# A fitted model's guesses

When the Cu2FeO3 (100) surface (space group Pmmn) (from the bulk band edges) is calculated with ML-r2SCAN+U, the E_vac − E_VBM is 5.03 eV.

When BaCu4S3 (space group Pnma) (temperature: 300 K) is calculated with ML-r2SCAN+rVV10, the lattice thermal conductivity κ_pure of isotopically pure material is 0.96 W/mK.

When PtSn4W2 (space group P-3m1) is calculated with ML-r2SCAN, the elastic shear modulus is 47.3 GPa.

We ran ML-HSE06 on CdPoO3 (space group Pnma) and found that its estimated band gap Eg is 3.83 eV.

We ran ML-HSE06 on Cs2KIn4B4N4 (space group P-6m2) and found that its estimated band gap Eg is 0.00 eV.

We ran ML-r2SCAN+U on Co5O4(PO4) (space group F-43m) and found that its bulk elastic modulus is 187 GPa.

We ran ML-r2SCAN on Sr6In2Ga5Cu2Ge4Pt2 (space group Amm2) and found that its formation enthalpy is -0.62 eV per atom.

We ran ML-r2SCAN+rVV10 on a stack of two NaInI4O12 monolayers (remark: this method failed a lab check) and found that its work of adhesion is 0.756 J m⁻².

When the interface between Lu3Zr and amorphous HfO2 is calculated with ML-r2SCAN (remark: a learned potential made the glass; this method failed a lab check), the gate electrode EWF is 3.33 eV.

We ran ML-r2SCAN on BaCaMg17 (space group R3m) and found that its estimated band gap Eg is 0.00 eV.

When the Cmcm InPO4(011)/Pnma NdBO3(101) heterojunction is calculated with ML-r2SCAN+rVV10 with HSE06 band edges (remark: 4f levels left out), the ΔEv (InPO4 relative to NdBO3) is -0.55 eV.

When amorphous As17Ga4Si6Te57Se16 is calculated with an ML model of a learned potential, the ρ is 5.05 g/cm^3.